Predictions of a model fitted to DFT for materials that may not exist

compound	space group	functional	result
Cu11Sb3	Amm2	ML-r2SCAN	predicted band gap 0.0 eV
CsCdBr3·2H2O	Pcca, orthorhombic	ML-r2SCAN+U and HSE06	electronic permittivity 2.9